Estimates, from a fitted model

For each compound: ML-estimated band gap [electron-volts]; ML-estimated Debye temperature θ_D [K]; ML-estimated thermal conductivity [W/(cm K)]
Y$_{0.74}$Al$_{0.26}$N is 2.43 544 0.0400
Ru$_{2}$MnCaO$_{7}$ is 0.33 475 0.0373
tetragonal GaTe$_{0.2}$AgS$_{1.8}$ (I$\bar{4}$2d, no. 122) is 2.47 237 0.0075
Ho$_{3}$Mg$_{0.5}$Si$_{0.92}$Ge$_{0.08}$S$_{7}$ is 2.69 306 0.0106
Ba$_{0.75}$Fe$_{0.25}$Se is 1.58 201 0.0105
Zn$_{6}$Cl$_{2}$O$_{5}$ is 3.65 317 0.050
Pb$_{0.05}$Sr$_{0.45}$TaO$_{3}$ is 3.67 419 0.0241
H2Hf6O13 is 5.35 438 0.0348